* Mn3Al on Al2O3, interfacial oxygen 2 nm⁻²: ML-r²SCAN (remark: a learned potential made the glass) unrelaxed work of separation 1.94 J/m²
* HfSi contact on GaN(0001): ML-r²SCAN interface energy 0.38 J/m²
* Cs4KRbLi6Br12 in No. 10: ML-r2SCAN+rVV10 hole mass 2.92 m_e
* LuTlSnBr6 in No. 149: ML-r2SCAN+rVV10 mean electron mass 1.37 electron masses
* In0.5625Ga0.4375As0.875P0.125/GaAs on GaAs(001): ML-HSE06 with spin–orbit coupling (remark: this method failed a lab check) electron barrier from the first layer into the second 0.34 eV
* NaGeSbO5 in No. 15, vacancy on the Ge sublattice (V_Ge): ML-r2SCAN with HSE06 band edges (remark: further charges may be stable) transition level above valence band (+1/0) 2.05 eV
* Mn2PdO6 in No. 136: ML-r2SCAN+U energy of formation -1.42 eV per atom
* MgInCrO4 in No. 74: ML-r²SCAN shear modulus 70 GPa